Estimates, from a fitted model

compound | ML-estimated formation enthalpy [eV/atom]
Ag2CuCl4 -0.70
Al8Ga41 -0.04
NaCaF3 -3.72
NdNi0.2Co0.8O2.985 -2.57
TiGeO4 -2.60
CaH4Br2O8 -0.85
YbRh5 -0.27
Te4Bi3 -0.16
Cu14Si19 -0.03
SmISe -1.93
Cd4Cl7 -1.33
Rb2KGaCl6 -1.99
Ca13Cl18O4 -2.90
BaPbCl6 -1.64
Fe1.955P0.0254Sb0.0016O3 -1.72
S3P2 -0.25
MnSb2 -0.13
SbIO5 -0.86
GaPd3 -0.51
RuSb3 -0.23
Pt0.97S1.98O0.02 -0.36
Eu2Ru2S7 -1.22
CuI2 -0.23
AgNi 0.15
Zn13Br -0.17
Mo2O5 -1.94
Al6Cd3Ni2Se2O20 -2.22
Ta2Te4O13 -1.85
Ti2N2O -2.05
Ni6P5 -0.50
HfCo2Pb5 -0.03
TmP -1.74